However they are worded, all statements below give machine-learned estimates of the named method's results, not calculations or measurements. Some random noise has been added.

For the neutral-pair binding energy (positive when the pair is more stable than its separate neutral parts) for a single Ni interstitial and As occupying one O site side by side in tetragonal SrTiO3, the ML-estimated HSE06 value is 3.4 eV.
Based on ML-estimated HSE06, the defect-pair binding energy (all species neutral, positive for attraction) for the Ta-on-Sn substitution directly beside Bi substituting for Sn in litharge-type SnO is estimated at about 0.4 eV.
The defect-defect binding energy for the 1NN complex of substitutional Ta on the N site with one H atom in an interstitial position in orthorhombic Si2N2O (remark: all defects neutral), according to ML-estimated HSE06, is 0.73 eV.
ML-estimated HSE06 | one H atom in an interstitial position paired with the Zr_Zn substitutional defect at nearest-neighbour distance in ZnS (remark: all defects neutral) | binding energy | 2.4 eV
According to ML-estimated HSE06, the neutral binding energy (referenced to the two isolated neutral defects, positive if pairing is favoured) for rutile TiO2 with one Br atom in place of a host O atom sitting right next to Zn substituting for Ti equals 4.0 eV.
With the ML-estimated HSE06 functional, the binding energy (separated minus paired, all defects neutral) for the S vacancy directly beside a single Pd atom replacing Mo in bulk 2H-MoS2 works out to 2.3 eV.
The ML-estimated HSE06 value of the binding energy (energy released when two neutral defects form a neutral pair) for the Cu_i defect and F substituting for O on neighbouring sites in In2O3 is about 0.0 eV.
According to ML-estimated HSE06, the defect-pair binding energy for Mo at an interstitial site and Sb occupying one O site side by side in ZrSiO4 (remark: all defects neutral) equals 4.2 eV.
ML-estimated HSE06 pairing energy (isolated neutral defects minus neutral pair, positive if bound) for the Ru-on-Mo substitution paired with a vacant S site at nearest-neighbour distance in monolayer MoS2: 1.9 eV.
Within the ML-estimated HSE06 approximation, the defect binding energy (pair and separate parts all uncharged, positive means bound) for the nearest-neighbour pair of substitutional Ge on the Zr site and the Zr vacancy in Hf0.5Zr0.5O2 in hafnia's polar orthorhombic form, with Hf and Zr in alternate (001) planes takes the value 0.27 eV.
Using ML-estimated HSE06, we find that the neutral-pair binding energy for a complex of Al at a site normally held by Zn and As at a site normally held by Ga at nearest-neighbour separation in crystalline InGaZnO4, with Ga and Zn ordered in rows is about 1.0 eV.
The table lists the ML-estimated HSE06 complex binding energy (sum of the two neutral formation energies minus that of the neutral pair) for a single Br atom replacing S adjacent to an added Ta atom on top of the layer in monolayer WS2 as 2.72 eV.
With exchange and correlation described by ML-estimated HSE06, the defect-pair binding energy (all species neutral, positive for attraction) for an extra Ru atom between lattice sites and the Mo-on-Ga substitution in adjacent positions in the GaP lattice is 1.3 eV.
ML-estimated HSE06 | S at an interstitial site and the B-on-Al substitution in adjacent positions in the AlAs (F-43m) lattice (remark: all defects neutral) | defect-pair binding energy | 1.2 eV
